Surrogate-model predictions

HfO2 (Pca21), Ca on Hf's site next to Mg on Hf's site by ML-estimated HSE06 (remark: shallow levels aren't counted) -> charge-state transition level (−2/0) referenced to the VBM 1.33 eV